These calculated values have been blurred a little, so none is exact.

The approximate DFT-r2SCAN functional places the vacancy formation energy for migration of the Cr_Nb–V_Nb pair in columbium (Nb) (Im-3m, bcc) at about 2.5 eV.
The approximate HSE06+SOC functional places the valence-band offset (In₀.₅Al₀.₅As minus Al₀.₅Ga₀.₅As₀.₅Sb₀.₅) for the InₓAl₁₋ₓAs (x = 0.5)/Al₀.₅Ga₀.₅As₀.₅Sb₀.₅ heterojunction grown on InP(001) at about -0.67 eV.
Our approximate r2SCAN+rVV10 with HSE06 band edges estimate of the valence-band offset (Y₂O₃ minus PbSe) for Y₂O₃(110)/PbSe(110) is -2.6 eV.
Density functional theory with approximate r2SCAN+rVV10 puts the work per unit area to separate the interface into two free surfaces for F-43m LiZnN(110) on Pnma GeS(100) at about 1.3 J m-2.
The approximate DFT-HSE06 value of the ΔE_seg (In₀.₅Ga₀.₅P bulk → interface) for Bi replacing As or P at the interface of In₀.₅Ga₀.₅P grown on GaAs(001) (1.56×10¹⁴ cm⁻²) is about -0.14 eV.
Density functional theory with approximate r2SCAN+rVV10 with HSE06 band edges puts the valence-band offset (TeO₂ minus MgBr₂) for TeO₂(110)/MgBr₂(0001) at 1.51 eV.
The valence-band offset (PbBrF minus PtP₂) that approximate r2SCAN+rVV10 with HSE06 band edges assigns to P4/nmm PbBrF(001) on Pa-3 PtP2(100) is -1.62 eV.
Going by approximate DFT-HSE06, the (+/0) defect level above the top of the valence band for a gallium–yttrium defect pair (Ga_Hf–Y_Zr) in hafnium zirconate (HfZrO₄) (Pc, ordered alloy structure) (remark: the host may rearrange around Ga_Hf–Y_Zr(+1)) should be 0.46 eV.
The approximate DFT-r2SCAN number for the unrelaxed work of separation of Pt3Nb on amorphous SiO2 (remark: a learned potential made the glass) is about 0.83 J m-2.
The change in the band-edge discontinuities (germanium minus Si₀.₂₅Ge₀.₇₅) that approximate DFT-HSE06 assigns to Sn_Ge or Sn_Si at the Ge/Si₀.₂₅Ge₀.₇₅(001) heterointerface (1.59×10¹⁴ cm⁻²) (remark: the alloy is an ordered stand-in) is about 0.00 eV.
The conduction-band offset (AlAs₀.₉₃₇₅P₀.₀₆₂₅ minus Al₀.₂₅Ga₀.₇₅As) obtained with approximate HSE06+SOC for the AlₓGa₁₋ₓAs (x = 0.25)/AlAs₁₋ₓPₓ (x = 0.0625) heterojunction grown on AlAs₀.₉₃₇₅P₀.₀₆₂₅(110) is about -0.1 eV.
The predicted valence-band offset (InAs minus Na₃P) for InAs(110)/Na₃P(0001), using approximate r2SCAN+rVV10 with HSE06 band edges, is 0.31 eV.
Note on Sc replacing Al or Ga at the interface of Al₀.₅Ga₀.₅As grown on GaAs(001) (1.56×10¹⁴ cm⁻²): shift of the VBO and CBO (Al₀.₅Ga₀.₅As − GaAs) with approximate DFT-HSE06 is 0.02 eV.
The approximate DFT-HSE06 result for the metastable (0/-) defect level below the bottom of the conduction band of a silver–sodium defect pair (Ag_Cd–Na_Cd) in zinc-blende cadmium(II) telluride (F-43m) is 1.26 eV.
